{"formula": "Rb2SnMnCl6", "sg": "Fm-3m", "xc": "ML-r2SCAN+U+rVV10 shifted to the HSE06 gap", "optical absorption edge at 1 μm⁻¹ (direct transitions only) [eV]": 3.8}